Machine-learning estimates, not calculations

We ran estimated HSE06 on a nearest-neighbor pair of substitutional tin on the silicon sublattice and phosphorus on the oxygen site in α-quartz SiO2 (remark: shallow levels aren't counted) and found that its energy of the 0/-1 transition above the valence band top is 3.83 eV.
We ran surrogate HSE06 on C in place of one O atom next to S at an O site in baddeleyite (ZrO2) and found that its Fermi-level-dependent binding energy at the conduction band's bottom is 0.11 eV.
We ran ML-predicted HSE06 on a Nb_B substitution beside F in place of one N atom in h-BN (remark: shallow levels aren't counted) and found that its energy of the +2/+1 transition above the valence band top is 2.03 eV.
When As on O's site next to Li on Zn's site in InGaZnO4 (P2/m) (an ordered alloy) is calculated with estimated HSE06, the stabilization energy of the pair in As_O(+2) + Li_Zn(-1) → As_O–Li_Zn(+1) is 1.62 eV.
When Pd interstitial carrying total charge +2 in YOF (R-3m) (rhombohedral) is calculated with estimated r2SCAN, the migration barrier is 1.83 eV.
When a S atom occupying an O site beside C replacing an O atom in bixbyite In2O3 (Ia-3) is calculated with ML-HSE06 (remark: shallow levels aren't counted), the thermodynamic +4/+2 level above the valence band is 1.99 eV.
We ran ML-HSE06 on the 1NN complex of Se at a site normally held by S with Ca at a site normally held by W in 2H-WS2 and found that its binding energy in the neutral charge state is 0.24 eV.
When titanium on the hafnium site paired with a copper atom at an interstitial site in HfZrO4 (Pc) (an ordered alloy) is calculated with estimated HSE06 (remark: shallow levels aren't counted), the 0/-1 thermodynamic level (from VBM) is 4.87 eV.
When zinc migration by the vacancy mechanism in SiC (P63mc) (4H, on C's site, paired with a vacancy of C, charge -1) is calculated with ML-predicted HSE06, the rate-limiting migration barrier is 4.46 eV.
We ran ML-HSE06 on the nearest-neighbour pair of an interstitial N atom and one Y atom in place of a host Zn atom in cubic ZnSe and found that its binding energy (Fermi level at the conduction band's bottom) is 0.83 eV.
We ran ML-HSE06 on a complex of substitutional Ga on the Zn site and the Sn_Zn substitutional defect at nearest-neighbour separation in B4 ZnO and found that its fixed-charge binding energy (q = +2) is -0.49 eV.
When the nearest-neighbour configuration of an interstitial O atom and the H_i defect in zinc-blende GaAs is calculated with ML-predicted HSE06, the binding energy (positive if they attract) (Fermi level at the valence band's top) is 0.46 eV.